Surrogate-model predictions

| formula | space group | case | functional | remark | result |
|---|---|---|---|---|---|
| HfO2 | #29 | S_O–N_i center | estimated hybrid DFT (HSE06) | shallow levels aren't counted | ε(2-/3-) − Ev 5.83 eV |
| MgO | - | F_O–Fe_i center | ML-hybrid DFT (HSE06) | shallow levels aren't counted | ε(0/-) − Ev 6.52 eV |
| ordered Hf0.5Zr0.5O2 | #7 | Ga_Hf–Lu_Hf center, ordered mixed crystal | ML-hybrid DFT (HSE06) | shallow levels aren't counted | ε(2+/+) − Ev 0.45 eV |
| argutite (GeO2) | - | Si_Ge–Cu_i center | ML-estimated hybrid DFT (HSE06) | shallow levels aren't counted | ε(+/0) − Ev 3.73 eV |
| cubic Y2O3 | #206 | Ba_Y–C_i center | ML-hybrid DFT (HSE06) | shallow levels aren't counted | ε(3+/+) − Ev 2.67 eV |
| rutile SnO2 | #136 | Cl_O–Mg_Sn center | estimated hybrid DFT (HSE06) | shallow levels aren't counted | ε(+/0) − Ev 0.7 eV |
| zinc-blende InP | F-43m | Li on In's site next to a vacancy of In | ML-hybrid DFT (HSE06) | shallow levels aren't counted | ε(+/0) − Ev 0.13 eV |
| AlN | - | Sn_Al–Zr_Al center | ML-predicted hybrid DFT (HSE06) | shallow levels aren't counted | ε(0/-) − Ev 4.63 eV |
| hexagonal BN | - | In_B–Na_B center | ML-predicted hybrid DFT (HSE06) | shallow levels aren't counted | ε(2+/+) − Ev 0.02 eV |
| monoclinic Ga2O3 | - | Sr_Ga–v_O center | surrogate hybrid DFT (HSE06) | shallow levels aren't counted | ε(+/-) − Ev 3.37 eV |
| HfSiO4 | #141 | C_O–Cl_O center | surrogate hybrid DFT (HSE06) | shallow levels aren't counted | ε(3+/+) − Ev 2.42 eV |
| ZnO | - | Li_Zn–Ni_i center | ML-estimated hybrid DFT (HSE06) | shallow levels aren't counted | ε(+/0) − Ev 1.65 eV |
| zinc-blende GaAs | F-43m | W on Ga's site next to interstitial Li | ML-estimated hybrid DFT (HSE06) | shallow levels aren't counted | ε(3+/2+) − Ev 0.06 eV |
| zinc-blende ZnSe | F-43m | Zr on Zn's site next to Zr on Zn's site | surrogate hybrid DFT (HSE06) | shallow levels aren't counted | ε(4+/2+) − Ev 0.97 eV |
| antiferrodistortive TiSrO3 | - | C_O–W_Sr center | ML-hybrid DFT (HSE06) | shallow levels aren't counted | ε(0/-) − Ev 3.11 eV |
| θ-Al2O3 | C2/m | N on O's site next to interstitial K | estimated hybrid DFT (HSE06) | shallow levels aren't counted | ε(2+/+) − Ev 0.79 eV |